Neural-network predictions for possibly hypothetical materials (not first-principles results)

According to ML-r2SCAN+rVV10, I4/mmm Sr4As2O(001) on P41212 SiO2(001) (remark: this method failed a lab check) has a work of separation of 2.16 J/m². According to ML-r2SCAN+rVV10 with HSE06 band edges, monolayer phosphorene on Ru(11-20) (remark: this method failed a lab check) has an electron barrier of 0.68 eV. According to ML-r²SCAN, AuCa on amorphous ZrO2 (remark: a learned potential made the glass) has a unrelaxed work of separation of 2.45 J/m². At the ML-HSE06+SOC level, the junction between In0.5625Al0.125Ga0.3125As and AlAs, strained to InP (001) (remark: this method failed a lab check) shows a hole barrier from the first layer into the second of 0.33 eV. At the ML-r2SCAN+rVV10 level, TlKSeS (P3m1) shows an electron effective mass of 0.226 m_e. According to ML-HSE06+SOC, the junction between GaAsSb (Sb fraction 0.375) and AlAsSb (Sb fraction 0.25), strained to GaAs (001) (remark: this method failed a lab check) has a hole barrier from the first layer into the second of 0.64 eV. According to ML-r²SCAN, Sc0.34Al0.34Sr0.32O0.942N0.266 glass (remark: a learned potential made the glass) has a formation energy of -2.79 eV/atom. At the ML-r2SCAN with HSE06 band edges level, the InP(001)–ScB2 interface (remark: this method failed a lab check) shows an electron barrier of 0.24 eV. At the ML-r²SCAN level, the Ge–Ca exchange defect in dicalcium germanide (Pnma) (charge: 0) shows an energy to exchange two nearby atoms of 4.61 eV. At the ML-r2SCAN with HSE06's shift level, amorphous Si46B23Bi17Zn14 oxynitride with 26% N (remark: a learned potential made the glass; this method failed a lab check) shows a predicted Tauc gap of 3.96 eV. According to ML-HSE06+SOC, the junction between InAs and In0.0625Al0.25Ga0.6875As0.375Sb0.625, strained to InP (001) (remark: this method failed a lab check) has an electron barrier from the first layer into the second of 0.93 eV. According to ML-HSE06+D3, Cs4Zn3As2Se2 (C2/m) has a predicted band gap of 1.82 eV. According to ML-r²SCAN, Sn14Ge3Pb7O48 (P1) has a predicted band gap of 0.79 eV. At the ML-r2SCAN+rVV10 level, CsYP2Se5S2 (C2) shows a formation energy of -0.92 eV/atom. According to ML-r²SCAN, Na2MgI2Br2 (Pbam) has an electronic permittivity by r2SCAN of 3.23. According to ML-HSE06+SOC, the junction between In0.0625Al0.4375Ga0.5N and InGaN (In fraction 0.25), strained to GaN (0001) (remark: this method failed a lab check) has an electron barrier from the first layer into the second of -0.97 eV.